Neural-network predictions for possibly hypothetical materials (not simulated directly).

Y12Ir5Rh (Immm) by ML-DFT (r2SCAN) → ωp,min 1.7 eV
Sr2Rh2Sb (C2/c) by ML-DFT (r2SCAN) → ωp,min 1.2 eV
YV2Ge2 (I4/mmm) by ML-DFT (r2SCAN) → ωp,min 2.1 eV
WNi8Ag2 (P-1) by ML-DFT (r2SCAN) → ωp,min 2.4 eV